Machine-learning estimates, not calculations

Si2N2O (space group Cmc21), Al on Si's site next to interstitial vanadium (V, which isn't a vacancy) by estimated hybrid DFT (HSE06) → complex binding energy (energy released on pairing) for Al_Si^- + vanadium_i^- → (Al_Si–vanadium_i)^2- -0.44 eV
wurtzite ZnO, Zn-site Hf adjacent to Zn-site Al by ML-estimated hybrid DFT (HSE06) → complex binding energy (energy released on pairing) for neutral defects -0.87 eV
diamond cubic Si (space group Fd-3m), Mn at an interstitial site adjacent to Ge on a lattice site by ML-hybrid DFT (HSE06) (remark: shallow levels aren't counted) → (+/0) level relative to the valence band maximum 1 eV
baddeleyite (ZrO2), O-site Te adjacent to Zr-site Ta by estimated hybrid DFT (HSE06) (remark: shallow levels aren't counted) → (3+/+) level relative to the valence band maximum 1.68 eV